Surrogate-model predictions for known or invented materials

We ran ML-r2SCAN+SOC on Ca5Nb3Sb5O17 (C2/m) and found that its r2SCAN gap with the coupling is 0.49 eV.

We ran ML-hybrid DFT (HSE06) on Sn3Be3Te2Se4(1-10) (P-1, no. 2) (from the bulk band edges) and found that its electron affinity is 3.77 eV.

We ran ML-r2SCAN+rVV10 on monoclinic CuAl(11-2) on top of cubic ScNiSb(100) and found that its interface dipole is 0.68 eV.

When NaKS (Pnma, no. 62) (at 300 K) is calculated with ML-r2SCAN+rVV10, the frequency below which heat is carried (50%) is 55.9 cm-1.

When MgRaPoO (P63mc, no. 186) is calculated with ML-r2SCAN+rVV10, the hole mass (in the ab plane) is 0.55 m_e.

When HgCdSc4Se4S4 (P21/c, no. 14) is calculated with ML-r2SCAN+rVV10 and r2SCAN, the total infrared intensity is 8021 km/mol.

We ran ML-DFT (r2SCAN) on Re24Sc5 (I-43m, no. 217) and found that its density is 17.1 g/cm³.

When TaHoGe (Pnma, no. 62) is calculated with ML-DFT (r2SCAN), the interband ε2 (5 eV) is 9.0.